# Machine-learning estimates for known or invented materials (not first-principles results)

With ML-r²SCAN+rVV10, we obtain for GdSBr [Pmmn] a phonon free energy at 200 K of -4.5 meV/atom.
Calculations on monoclinic CoH₂₄C₃₂N₁₀ [C2/c, #15] with ML-DFT (r2SCAN) yield a ⟨ω_ph⟩ of 1119 cm^-1.
With ML-DFT (r2SCAN), we obtain for monoclinic K₃BCl₆ [C2/m, #12] a D_calc of 2.01 g/cc.
Calculations on monoclinic Sr₂Ti₄O₉F₂ [C2/m, #12] with ML-DFT (r2SCAN) yield a phonon free energy at 200 K of 53.2 meV/atom.
Calculations on monoclinic C₁₇H₁₇NO₂Te [P2₁, #4] with ML-r²SCAN+rVV10 yield a splitting of the top two valence bands of 0.005 eV.
Calculations on triclinic C₁₅H₂₆O₃S [P1, #1] with ML-r²SCAN+U yield a RI of 1.577.
With ML-r²SCAN+rVV10, we obtain for monoclinic gold ruthenium selenide (Au₂RuSe₃) [Pm, #6] a second-order elastic constant C13 of 36 GPa.
With ML-DFT (r2SCAN), we obtain for tetragonal intermetallic YCrIn₅ [P4/mmm, #123] a max. plasma freq. of 5.03 eV.